# Approximate values from a learned model for known or invented materials (not simulated directly)

ML-r2SCAN+rVV10 gives In<sub>8</sub>Zn<sub>7</sub>MgTe<sub>8</sub>As<sub>8</sub> (space group I-4, No. 82) a shear modulus of 24.7 GPa.
ML-r2SCAN+rVV10 predicts that I-4 ZnAl<sub>2</sub>Se<sub>4</sub> (001) deposited on P6<sub>3</sub>mc CdSe (10-10) (remark: this method failed a lab check) has a work of separation of 0.61 J/m².
ML-r2SCAN+rVV10 predicts that barium dissolved at low concentration in antimony (space group R-3m, No. 166) has a heat of solution from its element of -1.11 eV.
ML-r2SCAN with HSE06's shift gives 23.5B$_2$O$_3$–40.7ZrO$_2$–35.8SiO$_2$ glass (mol%) (remark: a learned potential made the glass; this method failed a lab check) an estimated Tauc gap of 5.70 eV.
an ML model of a learned potential gives glassy GaGeAsTeS (atomic ratio Ga:Ge:As:Te:S = 8:11:53:9:19) a density of 4.41 g/cm³.
ML-r2SCAN predicts that Ni and Fe on each other's sites in Ta4FeNi (space group I422) (charge: 0) has an energy to exchange two nearby atoms of -0.03 eV.
ML-HSE06 + spin-orbit coupling gives an Al<sub>0.1875</sub>In<sub>0.8125</sub>As/InAs heterostructure, pseudomorphic on GaSb(001) (remark: this method failed a lab check) a hole barrier from the first layer into the second of -0.04 eV.
ML-r2SCAN+U+rVV10 predicts that orthorhombic CoH$_{7}$Hf$_{3}$NO$_{7}$ (space group P2$_{1}$2$_{1}$2$_{1}$) has a hole mass of 12.3 m_e.
ML-r2SCAN+rVV10 gives I4/m Zr5Te4(110) on Pmc21 InGaN2(100) [wurtzite (11-20)] (remark: this method failed a lab check) a work of separation of 1.38 J/m².
ML-r2SCAN predicts that Y2CrRh3Si4 (space group P-4m2) has a plasma frequency of 3.28 eV.
ML-r2SCAN+rVV10 gives C<sub>24</sub>H<sub>28</sub>EuMoN<sub>8</sub>S<sub>4</sub> (space group C2, No. 5) an estimated band gap of 0.38 eV.
ML-r2SCAN predicts that the (100) surface plane of Ir<sub>5</sub>Sr<sub>6</sub> (space group C2/m, No. 12) has a surface energy of 0.51 J/m2.
ML-r2SCAN predicts that RuMgY<sub>2</sub> (space group Pnma, No. 62) has a shear modulus of 26.3 GPa.
ML-r2SCAN+rVV10 predicts that SnSi<sub>2</sub>O<sub>5</sub> (space group P4/mnc, No. 128) has a hole mass of 2.18 m_e.
ML-r2SCAN+rVV10 gives glassy Hf<sub>24.5</sub>Nb<sub>4</sub>La<sub>3.4</sub>Y<sub>1.7</sub>O<sub>66.5</sub> (remark: a learned potential made the glass) a density of 8.32 g/cm³.
ML-r2SCAN gives the (001) surface of KC3O4N3 (space group P21/m) an ionization energy of 5.79 eV.
ML-r2SCAN predicts that SiO<sub>2</sub>/HfO<sub>2</sub> (amorphous, oxide dipole layer with Ba/Sr = 50/50) (remark: a learned potential made the glass; this method failed a lab check; the HfO2 is largely crystalline) has a threshold shift of -1.289 V.
ML-r2SCAN+rVV10 gives P21/m Ir4Si5(100) on C2/c Ta2O5(100) (remark: this method failed a lab check) a work of separation of 1.49 J/m².
ML-r2SCAN+U+rVV10 gives Mg<sub>3</sub>P<sub>2</sub>O<sub>8</sub> (space group Cmce, No. 64) an estimated band gap of 5.96 eV.
ML-LDA gives AlTi<sub>3</sub>O (space group Cmcm, No. 63) a bulk modulus of 167 GPa.
ML-r2SCAN+rVV10 predicts that Cs2NaAlSb2 (space group P3m1) has an estimated band gap of 0.82 eV.
ML-HSE06 predicts that Sr4CrTa3O12 (space group Im-3m) has an estimated band gap of 0.00 eV.
an ML model of a learned potential gives glassy GeSiAsS (atomic ratio Ge:Si:As:S = 26:16:29:29) a density of 3.47 g/cm³.
ML-r2SCAN+rVV10 with HSE06 band edges predicts that a F-43m TiNiSn (100)/Fm-3m CeO<sub>2</sub> (110) heterostructure has a valence offset (film less substrate) of 2.18 eV.
ML-r2SCAN+rVV10 gives monolayer BiOCl/Sn (100) a unrelaxed work of separation of 0.27 J/m².
ML-BEEF-vdW, on RPBE's structures predicts that the (111) surface of Ga3Au (space group Pm-3m) has an adsorption energy of S by BEEF-vdW of -0.62 eV.
ML-r2SCAN predicts that the (103) surface plane of SnMg<sub>2</sub>SiP<sub>4</sub> (space group I-4, No. 82) has a surface energy of 0.94 J/m2.
ML-r2SCAN, quasi-harmonic to first order predicts that beryllium aluminum oxide (space group I-42d, No. 122) has a mean linear thermal expansion at 300 K by r2SCAN of 2.3 10⁻⁶/K.
ML-r2SCAN gives AlBiAg<sub>2</sub>S<sub>4</sub> (space group Pmn2<sub>1</sub>, No. 31) an estimated band gap of 1.47 eV.
ML-r2SCAN predicts that BeZn<sub>4</sub>O<sub>5</sub> (space group P2<sub>1</sub>/c, No. 14) (at 300 K) has an isotopically pure lattice thermal conductivity of 14.6 W/(m K).
ML-r2SCAN predicts that SnZr<sub>3</sub>Sr<sub>4</sub>O<sub>12</sub> (space group P-1, No. 2) has a shear modulus of 90 GPa.
ML-r2SCAN predicts that GeSiON<sub>2</sub> (space group P2<sub>1</sub>, No. 4) has a hole mass of 3.4 m_e.